At the ML-r2SCAN+rVV10 level, amorphous Ni62H24Si14 at 2.372 g/cm³ (remark: a learned potential made the glass) shows a Young's modulus of 154 GPa.
According to ML-r2SCAN+rVV10, hexagonal BaAgSb (0001) covered by rock-salt MgO (100) (remark: this method failed a lab check) has a work of separation of 0.3 J m⁻².
At the ML-DFT (r2SCAN) level, CaPdPtSr (F-43m, No. 216) shows an estimated electronic band gap of 0.0 eV.
According to ML-r2SCAN+rVV10 with HSE06 band edges, W (110) on top of ZrO2 (100) (polar orthorhombic hafnia structure) has an n-type Schottky barrier height of 1.5 eV.
At the ML-r2SCAN+rVV10 level, the (10-14) surface of Cl3FrGe (R3m, No. 160) shows a surface energy per unit area of 0.2 J m⁻².
At the ML-r2SCAN+rVV10 level, a-Fe39P51H10 (at.%, 2.312 g/cc) (remark: a learned potential made the glass) shows a Young's modulus of 146 GPa.
At the ML-DFT (r2SCAN) level, W3Ge4 (C2/m) shows a free-carrier plasma frequency of 2.7 eV.
According to ML-r2SCAN+rVV10 with HSE06 band edges, the Mo (111)/single-layer ZrS2 contact (remark: this method failed a lab check) has an n-type Schottky barrier height of 0.5 eV.
At the ML-DFT (r2SCAN) level, Al2GaRh (Pmn21, No. 31) shows a free-carrier plasma frequency of 4.4 eV.
According to ML-r2SCAN+rVV10, BaCl12Sb2 (P-1, No. 2) has an elastic shear modulus of 7 GPa.
At the ML-DFT (r2SCAN) level, the (10-11) surface of C48Cr47Mo (P-62m, No. 189) shows a r²SCAN adsorption energy of CO of -2.3 eV.
At the ML model of a dielectric-dependent hybrid with spin–orbit coupling level, the interface of β-AlIn0.25Ga0.75O3 with β-AlGaO3 grown on β-Ga2O3(001) (remark: this method failed a lab check) shows a VBO (β-AlIn0.25Ga0.75O3 relative to β-AlGaO3) of 0.0 eV.
According to ML-r2SCAN+rVV10 with HSE06 band edges, the NaCl-type HoAs (100)/rhombohedral SrCN2 (01-12) interface (remark: this method failed a lab check; 4f levels left out) has an n-type Schottky barrier height of 1.8 eV.
According to ML-r2SCAN+rVV10, the HfTe2/single-layer WSSe (S side down) contact has an unrelaxed work of adhesion of 0.3 J m⁻².
At the ML-r2SCAN+rVV10 level, a-Ge4Si11As14S71 (at.%) (remark: a learned potential made the glass) shows a density ρ of 2.4 g/cm3.
According to ML-r2SCAN with HSE06 band edges, VRh on top of Ge (110) (remark: this method failed a lab check) has an n-type Schottky barrier height of 0.6 eV.
According to ML-r2SCAN+U, the (131) surface of CoO8S2 (C2/m, No. 12) (from the bulk band edges) has a VBM depth below vacuum of 8.8 eV.
According to ML-r2SCAN+rVV10, BSeF (P21/m) has an electron effective mass of 0.4 m_e.
At the ML-hybrid DFT (HSE06) level, the (011) surface of Hf2H7GdO8S (P-1) (from the bulk band edges) shows a VBM depth below vacuum of 6.6 eV.
According to ML-r2SCAN+U and HSE06, H6MgMn (R-3, No. 148) has an electronic dielectric constant of 4.2.
According to ML-DFT (r2SCAN), CKN3Si3 (Cmc21, No. 36) has an electron effective mass of 0.6 m_e.
At the ML-DFT (r2SCAN) level, a-Ag5Ge47As9S39 (at.%) (remark: a learned potential made the glass) shows a zero-frequency dielectric constant of 20.
According to ML-DFT (r2SCAN), Al2GeSiY2 (Amm2, No. 38) has an elastic shear modulus of 62 GPa.
According to ML-hybrid DFT (HSE06), Be2Br5Cs (C2, No. 5) has an estimated electronic band gap of 6.1 eV.
At the ML-DFT (r2SCAN) level, Ce8Te4SeSN4 (C2/m) shows an elastic shear modulus of 36 GPa.
At the ML-DFT (r2SCAN) level, Ge4O17Sc6 (P2/c, No. 13) shows a valence-band hole effective mass of 6 m_e.
According to ML-DFT (r2SCAN), AsBe2InTe2 (Cmc21, No. 36) (T = 300 K) has a phonon thermal conductivity of the isotopically pure crystal of 17 W m⁻¹ K⁻¹.
According to ML-HSE06 with spin–orbit coupling, the interface of Zn0.9375Cd0.0625S0.375Se0.625 with Si0.96875As0.03125 grown on GaAs(001) (remark: this method failed a lab check) has a CBO (Si0.96875As0.03125 relative to Zn0.9375Cd0.0625S0.375Se0.625) of -0.5 eV.
At the ML-r2SCAN with HSE06's shift level, amorphous Al62Zr28Ti10 oxide (remark: a learned potential made the glass; this method failed a lab check) shows an estimated optical band gap Eg from the Tauc plot of 4.4 eV.
At the ML-DFT (r2SCAN) level, B7Ga24IrN32 (P1, No. 1) shows a formation enthalpy of -0.6 eV/atom.
According to ML-DFT (r2SCAN), PdSb on amorphous HfO2 (remark: a learned potential made the glass; this method failed a lab check) has a Φm,eff of 4.8 eV.
At the ML-r2SCAN+rVV10 level, O8P2Sn3 (R-3m, No. 166) shows an electron effective mass of 0.7 m_e.